Surrogate-model predictions

Crystal, Symmetry, Case, Functional, Remark, Result
wurtzite GaN, P63mc, Mo on Ga's site next to Se on N's site, ML-HSE, shallow levels aren't counted, donor level (+/0) above Ev 3.07 eV
alpha-quartz SiO2, -, O_i-Be_Si, surrogate HSE, -, complex binding energy for (Be_Si–O_i)′ formed from Be_Si′ + O_i^× (> 0 is attractive) 2.16 eV
3C-SiC, -, Te_Si-S_Si, ML-estimated HSE, -, complex binding energy for neutral defects (> 0 is attractive) 0.85 eV
cubic diamond (C), -, Co_i-V_C, estimated HSE, shallow levels aren't counted, acceptor ionization energy (0/-) 2.47 eV
tetragonal SrTiO3, "I4/mcm, tetragonal", Hf_Ti-Ga_Ti, ML-predicted HSE, -, complex binding energy for (Ga_Ti–Hf_Ti)^• formed from Ga_Ti^• + Hf_Ti^× (> 0 is attractive) 0.04 eV
theta-Al2O3, C2/m, W on Al's site next to interstitial H, ML-predicted HSE, -, complex binding energy for (W_Al–H_i)^••• formed from W_Al^•• + H_i^• (> 0 is attractive) -1.07 eV
HfZrO4, "Pc, monoclinic", "F_O-As_Hf, chemically ordered alloy", ML-estimated HSE, shallow levels aren't counted, transition level (2-/4-) above Ev 5.17 eV
β-Ga2O3, -, Y_Ga-Ba_Ga, ML-HSE, -, complex binding energy for neutral defects (> 0 is attractive) 0.2 eV